Estimated by a model fitted to DFT

Au (100) [Fm-3m] on a RuAl (100) [Pm-3m] substrate; surrogate r²SCAN+rVV10; separation work 4.21 J/m²
MgCu2 (100) [Fd-3m] on a NaI (110) [Fm-3m] substrate; surrogate r²SCAN+rVV10 (remark: this method failed a lab check: work of separation); separation work 0.53 J/m²
CrO2 (110) [P4_2/mnm] on a SiSe2 (010) [Ibam] substrate; surrogate r²SCAN+rVV10 (remark: this method failed a lab check: work of separation); separation work 0.52 J/m²
ScNi2 (111) [Fd-3m] on an Au (100) [Fm-3m] substrate; surrogate r²SCAN+rVV10; separation work 3.5 J/m²
KNbO3 (100) [Amm2] on a K2HgO2 (001) [I4/mmm] substrate; surrogate r²SCAN+rVV10; separation work 0.39 J/m²
I4/mcm CoSn2(101) on Im-3m Nb(110); surrogate r²SCAN+rVV10; separation work 3.12 J/m²
Y2BiO2 (001) [I4/mmm] on a Pd2B (010) [Pnnm] substrate; surrogate r²SCAN+rVV10; separation work 2.75 J/m²
TaSe3 (001) [P2_1/m] on a Fe3Al (111) [Fm-3m] substrate; surrogate r²SCAN+rVV10; separation work 1.99 J/m²
Fm-3m Co(110) on Pnma Sr2Si(100); surrogate r²SCAN+rVV10 (remark: this method failed a lab check: work of separation); separation work 2.18 J/m²
Ti2AlN (10-10) [P6_3/mmc] on a ZrTe (11-20) [P-6m2] substrate; surrogate r²SCAN+rVV10; separation work 1.3 J/m²
Co2AlSi2 (11-20) [P-3m1] on a Sc5Si3 (10-10) [P6_3/mcm] substrate; surrogate r²SCAN+rVV10; separation work 3.41 J/m²
HfSi2 (021) [Cmcm] on a MnSb (10-10) [P6_3/mmc] substrate; surrogate r²SCAN+rVV10; separation work 1.72 J/m²
Pb (111) [Fm-3m] on a MoB2 (10-14) [R-3m] substrate; surrogate r²SCAN+rVV10; separation work 1.85 J/m²
P-3m1 Co2AlSi2(11-20) on P4/mcc NbTe4(110); surrogate r²SCAN+rVV10; separation work 1.17 J/m²
FeB (210) [Pnma] on a SrMg (100) [Pm-3m] substrate; surrogate r²SCAN+rVV10; separation work 2.27 J/m²
CuZn (110)/Y2SiO5 (001) (X2 oxyorthosilicate type) stack; surrogate r²SCAN+rVV10 (remark: this method failed a lab check: a work of adhesion's change between two substrates); ideal work of separation (W_sep) 0.87 J/m²